These calculated values have been blurred a little, so none is exact

When N_i migration in magnesium monoxide (MgO) (Fm-3m) (rock-salt, q=-1) is calculated with approximate r²SCAN, the E_mig for 3D diffusion is 1.39 eV.

When a W–La defect pair (W_Hf–La_Hf) in hafnium zirconate (HfZrO4) (Pc) (an ordered alloy) is calculated with approximate HSE06 (remark: some electrons of La_Hf–W_Hf(-4) may be the host's own), the (2−/4−) CTL above the VBM is 4.95 eV.